Q: What does ML-r2SCAN+rVV10 with HSE06 band edges give for a Cr<sub>Ga</sub> center in CoGaV<sub>3</sub>Se<sub>8</sub> (R3m) (remark: further charges may be stable)?
A: The transition level ε(+1/0) measured from the VBM is 0.33 eV.

Task: estimate the ML-HSE06 result for a V<sub>Cl</sub> center in Cs<sub>2</sub>LiAl<sub>3</sub>Cl<sub>12</sub> (R-3m) (remark: further charges may be stable).
Answer: transition level ε(+1/0) measured from the VBM 4.67 eV

Q: What does ML-r2SCAN with HSE06 band edges give for a Mo<sub>Ta</sub> center in Ta<sub>2</sub>Pd<sub>3</sub>Se<sub>8</sub> (Pbam) (remark: further charges may be stable)?
A: The transition level ε(+1/0) measured from the VBM is 0.80 eV.

Q: What does ML-HSE06 give for an Y<sub>Sr</sub> center in Sr<sub>2</sub>Si (Pnma) (remark: further charges may be stable)?
A: The transition level ε(+1/0) measured from the VBM is 0.81 eV.

Q: What does ML-r2SCAN with HSE06 band edges give for Mo on Al's site in AlTlMo3S12 (P-3m1) (remark: further charges may be stable)?
A: The transition level ε(+1/0) measured from the VBM is 0.61 eV.

Q: What does ML-HSE06 give for a Mg<sub>i</sub> center in MgHfO<sub>3</sub> (R3c) (remark: further charges may be stable)?
A: The transition level ε(+1/0) measured from the VBM is 5.88 eV.

Q: What does ML-r2SCAN+rVV10 with HSE06 band edges give for Cr on Cu's site in Cu2HgSnTe4 (I-42m) (remark: further charges may be stable)?
A: The transition level ε(+1/0) measured from the VBM is 0.26 eV.

Task: estimate the ML-HSE06 result for a Si<sub>Al</sub> center in AlV<sub>3</sub>O<sub>9</sub> (C2/c) (remark: further charges may be stable).
Answer: transition level ε(+1/0) measured from the VBM 3.04 eV

Q: What does ML-HSE06 give for a H<sub>i</sub> center in CdSbP (C2) (remark: further charges may be stable)?
A: The transition level ε(+1/0) measured from the VBM is 0.71 eV.

Q: What does ML-DD-RSH-CAM give for an Al<sub>Zn</sub> center in ordered Mg<sub>0.25</sub>Zn<sub>0.75</sub>Se (P-43m) (remark: further charges may be stable)?
A: The transition level ε(+1/0) measured from the VBM is 3.29 eV.

Task: estimate the ML-HSE06 result for a Zn<sub>O</sub> center in Be<sub>2</sub>ZnO<sub>3</sub> (Cc) (remark: further charges may be stable).
Answer: transition level ε(+1/0) measured from the VBM 3.61 eV

Q: What does ML-r2SCAN with HSE06 band edges give for Si on B's site in Li3BS3 (Pnma) (remark: further charges may be stable)?
A: The transition level ε(+1/0) measured from the VBM is 1.99 eV.

Q: What does ML-HSE06 give for O vacancy in TeO3 (P-1) (remark: further charges may be stable)?
A: The transition level ε(+1/0) measured from the VBM is 1.99 eV.

Q: What does ML-r2SCAN+rVV10 with HSE06 band edges give for Mg on Y's site in Tl3YSb2Se6 (Cmmm) (remark: further charges may be stable)?
A: The transition level ε(+1/0) measured from the VBM is 0.01 eV.

Q: What does ML-r2SCAN with HSE06 band edges give for interstitial O in HfGeO4 (I41/amd) (remark: further charges may be stable)?
A: The transition level ε(+1/0) measured from the VBM is 1.17 eV.

Task: estimate the ML-HSE06 result for Sr vacancy in Sr2CoInO5 (Cmc21) (remark: further charges may be stable).
Answer: transition level ε(+1/0) measured from the VBM 0.69 eV

Task: estimate the ML-r2SCAN+rVV10 with HSE06 band edges result for S on Se's site in Na2Se (Fm-3m) (remark: further charges may be stable).
Answer: transition level ε(+1/0) measured from the VBM 0.19 eV

Task: estimate the ML-HSE06 result for Al on Zn's site in ZnAlAsO (R3m) (remark: further charges may be stable).
Answer: transition level ε(+1/0) measured from the VBM 1.12 eV

Task: estimate the ML-DD-RSH-CAM result for a V<sub>C</sub> center in MgGa<sub>2</sub>C<sub>2</sub> (P-3m1) (remark: further charges may be stable).
Answer: transition level ε(+1/0) measured from the VBM 1.33 eV

Q: What does ML-HSE06 give for a Se<sub>Sb</sub> center in Ca<sub>2</sub>AuSb (Fm-3m) (remark: further charges may be stable)?
A: The transition level ε(+1/0) measured from the VBM is 0.30 eV.

Q: What does ML-DD-RSH-CAM give for a V<sub>S</sub> center in NaLu(SO<sub>4</sub>)<sub>2</sub> (I-4) (remark: further charges may be stable)?
A: The transition level ε(+1/0) measured from the VBM is 4.12 eV.

Q: What does ML-r2SCAN with HSE06 band edges give for Br on C's site in MgB2C2 (Cmce) (remark: further charges may be stable)?
A: The transition level ε(+1/0) measured from the VBM is 1.63 eV.

Q: What does ML-HSE06 give for a Zr<sub>Y</sub> center in YZnPO (R-3m) (remark: further charges may be stable)?
A: The transition level ε(+1/0) measured from the VBM is 1.61 eV.

Q: What does ML-DD-RSH-CAM give for a Ge<sub>i</sub> center in BaFe<sub>2</sub>GeSe<sub>6</sub> (I222) (remark: further charges may be stable)?
A: The transition level ε(+1/0) measured from the VBM is 1.43 eV.

Q: What does ML-r2SCAN+rVV10 with HSE06 band edges give for a F<sub>Se</sub> center in InGeSe (R-3m) (remark: further charges may be stable)?
A: The transition level ε(+1/0) measured from the VBM is 0.63 eV.

Task: estimate the ML-r2SCAN with HSE06 band edges result for a Ge<sub>Al</sub> center in BaAl<sub>2</sub>O<sub>4</sub> (P6<sub>3</sub>) (remark: further charges may be stable).
Answer: transition level ε(+1/0) measured from the VBM 4.64 eV

Q: What does ML-HSE06 give for a V<sub>Sn</sub> center in Sn<sub>4</sub>Te<sub>3</sub>SeS<sub>4</sub> (R-3c) (remark: further charges may be stable)?
A: The transition level ε(+1/0) measured from the VBM is 0.47 eV.

Q: What does ML-HSE06 give for a Pt<sub>In</sub> center in CdIn<sub>2</sub>GeAs<sub>4</sub> (I-42m) (remark: further charges may be stable)?
A: The transition level ε(+1/0) measured from the VBM is 0.26 eV.

Q: What does ML-r2SCAN with HSE06 band edges give for an As<sub>Ge</sub> center in Lu<sub>2</sub>Ge<sub>2</sub>O<sub>7</sub> (Fd-3m) (remark: further charges may be stable)?
A: The transition level ε(+1/0) measured from the VBM is 4.10 eV.

Q: What does ML-DD-RSH-CAM give for a Hf<sub>La</sub> center in LaTiBO<sub>5</sub> (P3<sub>1</sub>) (remark: further charges may be stable)?
A: The transition level ε(+1/0) measured from the VBM is 4.64 eV.

Q: What does ML-r2SCAN with HSE06 band edges give for a Tm<sub>Ba</sub> center in ordered Ba<sub>1.5</sub>Ca<sub>0.5</sub>Si (Ibam) (remark: further charges may be stable; 4f levels left out)?
A: The transition level ε(+1/0) measured from the VBM is 0.33 eV.